bilayer VWTe4
functional: ML-r2SCAN+rVV10
remark: this method failed a lab check
work of separation W$_{sep}$: 0.36 J/m^2

bilayer CaTeSe
functional: ML-r2SCAN+rVV10
remark: this method failed a lab check
work of separation W$_{sep}$: 0.34 J/m^2

bilayer bismuth
functional: ML-r2SCAN+rVV10
remark: this method failed a lab check
work of separation W$_{sep}$: 0.37 J/m^2

2L-WAg$_2$Se$_4$
functional: ML-r2SCAN+rVV10
remark: this method failed a lab check
work of separation W$_{sep}$: 0.28 J/m^2

2L-Nb$_2$CS$_2$
functional: ML-r2SCAN+rVV10
remark: this method failed a lab check
work of separation W$_{sep}$: 0.38 J/m^2

2L-TaV$_2$S$_3$
functional: ML-r2SCAN+rVV10
remark: this method failed a lab check
work of separation W$_{sep}$: 0.42 J/m^2

bilayer CrGeS4
functional: ML-r2SCAN+rVV10
remark: this method failed a lab check
work of separation W$_{sep}$: 0.31 J/m^2

2L-Ge$_2$SbTe$_2$
functional: ML-r2SCAN+rVV10
remark: this method failed a lab check
work of separation W$_{sep}$: 0.35 J/m^2

2L-NbFeSe$_3$
functional: ML-r2SCAN+rVV10
remark: this method failed a lab check
work of separation W$_{sep}$: 0.32 J/m^2

2L-CrAsS$_4$
functional: ML-r2SCAN+rVV10
remark: this method failed a lab check
work of separation W$_{sep}$: 0.26 J/m^2

2L-Bi$_4$Te$_3$Se$_3$
functional: ML-r2SCAN+rVV10
remark: this method failed a lab check
work of separation W$_{sep}$: 0.29 J/m^2

2L-LuS$_3$
functional: ML-r2SCAN+rVV10
remark: this method failed a lab check
work of separation W$_{sep}$: 0.35 J/m^2